crystal & symmetry & case & functional & remark & result \\
\hline
TaP$_2$ in bilayer form & - & - & ML-r²SCAN+rVV10 & this method failed a lab check & work of separation W$_{sep}$ 0.44 J m⁻² \\
NdCuO$_2$ & P2$_1$/c, No. 14 & (010) surface plane & ML-r²SCAN+rVV10 & - & specific surface energy 1.1 J m⁻² \\
amorphous In42Ge31Sn27 oxide & - & - & ML-r²SCAN+rVV10 & a learned potential made the glass & modulus of elasticity 102 GPa \\
amorphous WSi (atomic ratio W:Si = 85:15) & - & - & ML-r²SCAN & a learned potential made the glass & density ρ 16.6 g cm⁻³ \\
amorphous Ge63Zr30Si7 oxide & - & - & ML-r²SCAN with HSE06's shift & a learned potential made the glass; this method failed a lab check & predicted Tauc optical gap 5.2 eV \\
I$\bar{4}$2d AgInS$_2$ (110)/P6$_3$/mmc MoSe$_2$ (0001) stack & - & - & ML-r²SCAN+rVV10 with HSE06 band edges & - & ΔE$_v$ (AgInS$_2$ relative to MoSe$_2$) -0.7 eV \\
ZrSiSe/ML BiOCl & - & - & ML-r²SCAN+rVV10 with HSE06 band edges & this method failed a lab check & Schottky barrier to the conduction band 0.2 eV \\
ScGaHfO$_5$ & Cmc2$_1$, No. 36 & - & ML-r²SCAN & - & r2SCAN-BTE orientationally averaged lattice thermal conductivity at 300 K in the isotopically pure limit 10 W/(m K) \\